{"formula": "Sc₃Ni₆Al₂", "sg": "No. 229", "xc": "ML-DFT-r2SCAN", "elastic constant C12 [GPa]": 94}
{"formula": "Gd₂SnO₅", "sg": "No. 62", "xc": "ML-DFT-r2SCAN", "elastic constant C12 [GPa]": 101}
{"formula": "Mg₃AuPoS", "sg": "No. 199", "xc": "ML-DFT-r2SCAN", "elastic constant C12 [GPa]": 40}
{"formula": "C₁₂H₁₆F₆N₂O₄V₂", "sg": "No. 2", "xc": "ML-r2SCAN+rVV10", "elastic constant C12 [GPa]": 18}
{"formula": "MgIn₂GaAgSe₅", "sg": "No. 8", "xc": "ML-r2SCAN+rVV10 and r2SCAN", "elastic constant C12 [GPa]": 35}
{"formula": "AgTaAs₂O₆(As₂O₇)", "sg": "No. 19", "xc": "ML-DFT-r2SCAN", "elastic constant C12 [GPa]": 27}
{"formula": "Sc₅Sn₂O₃", "sg": "No. 166", "xc": "ML-DFT-r2SCAN", "elastic constant C12 [GPa]": 76}
{"formula": "Ta₂Ir₃Rh₃", "sg": "No. 47", "xc": "ML-DFT-r2SCAN", "elastic constant C12 [GPa]": 216}
{"formula": "Au4Zn2In", "sg": "R-3m", "xc": "ML-DFT-r2SCAN", "elastic constant C12 [GPa]": 102}
{"formula": "C4H3KCl2O2S", "sg": "P2/c", "xc": "ML-r2SCAN+rVV10", "elastic constant C12 [GPa]": 11}
{"formula": "ordered La₄Si₁.₅Sn₁.₅", "sg": "No. 227", "xc": "ML-r2SCAN+rVV10", "elastic constant C12 [GPa]": 34}
{"formula": "Ta₃TiNb₈Se₁₂", "sg": "No. 79", "xc": "ML-DFT-r2SCAN", "elastic constant C12 [GPa]": 68}
{"formula": "Ga₂SiPd₂Pt₆", "sg": "No. 31", "xc": "ML-DFT-r2SCAN", "elastic constant C12 [GPa]": 178}
{"formula": "Al₄GaCo₆Ge₄B", "sg": "No. 123", "xc": "ML-DFT-r2SCAN", "elastic constant C12 [GPa]": 104}
{"formula": "Sr3IrTi4O12", "sg": "Pm", "xc": "ML-r2SCAN+U", "elastic constant C12 [GPa]": 132}
{"formula": "Pd2Si", "sg": "Pnma", "xc": "ML-DFT-r2SCAN", "elastic constant C12 [GPa]": 158}
{"formula": "Zr₄ScNbN₂", "sg": "No. 187", "xc": "ML-DFT-r2SCAN", "elastic constant C12 [GPa]": 96}
{"formula": "U2Fe3Ga", "sg": "P63/mmc", "xc": "ML-DFT-r2SCAN", "elastic constant C12 [GPa]": 69}
{"formula": "SrPt₃Al₅", "sg": "No. 63", "xc": "ML-DFT-r2SCAN", "elastic constant C12 [GPa]": 84}
{"formula": "Pd₄CuInAs", "sg": "No. 123", "xc": "ML-DFT-r2SCAN", "elastic constant C12 [GPa]": 130}
{"formula": "Y3PdZn2InSn2", "sg": "Amm2", "xc": "ML-DFT-r2SCAN", "elastic constant C12 [GPa]": 59}
{"formula": "Mg₂Pt₃Cu₂", "sg": "No. 65", "xc": "ML-DFT-r2SCAN", "elastic constant C12 [GPa]": 126}
{"formula": "Nb3CrRu2", "sg": "Cmmm", "xc": "ML-DFT-r2SCAN", "elastic constant C12 [GPa]": 165}
{"formula": "Zr₁₂H₁₆Cu₃V₁₆O₂", "sg": "No. 12", "xc": "ML-r2SCAN+rVV10", "elastic constant C12 [GPa]": 92}